Machine-learning estimates for possibly hypothetical materials:

Calculations on MgRh on AlGaN2(000-1) with ML-r2SCAN yield an interface energy of 1.8 J/m². With an ML model of a dielectric-dependent hybrid + spin-orbit coupling, we obtain for an YGaO₃/LaAl₀.₅Sc₀.₅O₃ heterostructure (substrate: PbHf₀.₂₅Ti₀.₇₅O₃(001)) (remark: this method failed a lab check) an E_v(YGaO₃) - E_v(LaAl₀.₅Sc₀.₅O₃) of 0.0 eV. With ML-r2SCAN, we obtain for CsRbTaF₇ (space group Iba2, No. 45) a bulk modulus B of 20 GPa. With ML-r2SCAN+U, we obtain for FeO(ClO₄) (space group C2/c, No. 15) a ΔE_f of -0.5 eV/atom. With ML-HSE06, we obtain for Ba₂NpNiMoO₉ (space group C2/c, No. 15) a predicted energy gap of 3.1 eV. Calculations on BiSnVO₆ (110) (space group Pna2₁, No. 33) with ML-r2SCAN yield an ionization potential (IP) of 6.8 eV. With ML-r2SCAN+U, we obtain for a neutral Sr vacancy in Ruddlesden-Popper Sr₂MnO₄ (Sr-rich regime) an energy of formation of 9.6 eV. Calculations on Ir₃CoAlS₇ (101̄0) (space group P6₃, No. 173) with ML-r2SCAN yield a specific surface energy of 1.0 J/m². Calculations on RbInSb (space group C2/m) with ML-r2SCAN+rVV10 yield a G of 13 GPa. Calculations on Ca₂AlSbN₄ (space group Pmn2₁, No. 31) with ML-r2SCAN yield a predicted energy gap of 1.6 eV. Calculations on CaCr₂(V₂O₇)₂ (space group P1, No. 1) with ML-r2SCAN+U yield an electron band mass of 6 m₀. Calculations on HgAgZr2F11 (space group I41/a) with ML-r2SCAN yield an electron band mass of 0.8 m₀. With ML-HSE06, we obtain for half-Heusler ThPtSn a predicted energy gap of 0.9 eV. With ML-r2SCAN, we obtain for TaVRhIr (space group I4̄m2, No. 119) a ħω_p of 4.7 eV. Calculations on Ho incorporated on the In sublattice in In₄Sb₃As (space group I4̄2m, No. 121) (at the defect's most favorable μ limit) with ML-r2SCAN+rVV10 with HSE06 band edges (remark: further charges may be stable) yield a formation energy ΔE_f with the Fermi level at the center of the bandgap of 1.8 eV. With ML-r2SCAN+rVV10 with HSE06 band edges, we obtain for the Tl(0001)–ML HfS₂ interface (remark: this method failed a lab check) an n-type Schottky barrier of 0.2 eV. With ML-r2SCAN+rVV10, we obtain for amorphous Ba51Hf47La2 oxide (remark: a learned potential made the glass) a Young's modulus E of 63 GPa. Calculations on Ca₃Ga (space group Pnma, No. 62) with ML-r2SCAN yield a bulk modulus B of 24 GPa. Calculations on melt-quenched amorphous Ga₂₃Ge₃₂Se₄₅ (at.%) with ML-r2SCAN (remark: a learned potential made the glass) yield a static dielectric constant ε_0 of 17. Calculations on LaMg₄Ga (0001) (space group P3̄m1, No. 164) with ML-r2SCAN yield a WF of 3.4 eV. With ML-r2SCAN+rVV10, we obtain for melt-quenched amorphous GeO₂–Nb₂O₅–TiO₂–ZrO₂ (36.5 mol% GeO₂, 17.6 mol% Nb₂O₅, 30.6 mol% TiO₂, 15.3 mol% ZrO₂) (remark: a learned potential made the glass) an E_form of -2.7 eV/atom. With ML-r2SCAN with HSE06's shift, we obtain for melt-quenched amorphous Ge₉As₂₂Te₁₁Se₅₈ (at.%) (remark: a learned potential made the glass; this method failed a lab check) a predicted Tauc bandgap E_g of 1.4 eV. Calculations on Ca₄Mg₂Sn₉O₂₄ (space group P4/mmm, No. 123) with ML-DD-r2SCANH with spin-orbit coupling yield a predicted energy gap of 5.1 eV. Calculations on a La₀.₅Bi₀.₅LuO₃/SrZr₀.₅Sn₀.₅O₃ heterostructure (substrate: SrTiO₃(001)) with an ML model of a dielectric-dependent hybrid + spin-orbit coupling (remark: this method failed a lab check) yield an E_c(SrZr₀.₅Sn₀.₅O₃) - E_c(La₀.₅Bi₀.₅LuO₃) of 1.4 eV. Calculations on Zn(0001) on top of corundum-type In₂O₃(011̄2) with ML-r2SCAN+rVV10 with HSE06 band edges yield an n-type Schottky barrier of -0.2 eV. With ML-r2SCAN, we obtain for Ca₄Pd₃Ga (space group Pmm2, No. 25) a predicted energy gap of 0.0 eV. Calculations on the (112) surface of NaAl5P4Te2 (space group I-4m2) (from the bulk band edges) with ML-HSE06 yield an ionization potential (IP) of 5.1 eV. Calculations on Ni₂IrGa (110) (space group F4̄3m, No. 216) with ML-PBEsol yield a WF of 5.0 eV. Calculations on V₆CoBi₂ (space group P6̄2m, No. 189) with ML-r2SCAN yield a predicted energy gap of 0.0 eV. With ML-r2SCAN, we obtain for TaNb₃Cu₅Pd₆W (space group F4̄3m, No. 216) a predicted energy gap of 0.0 eV. With ML-HSE06, we obtain for Sn3O3N2 (space group Cmcm) a ΔE_f of -0.8 eV/atom. Calculations on KCuSe₂ (space group P4/mbm, No. 127) with ML-r2SCAN yield a valence-band hole effective mass of 1.4 m₀.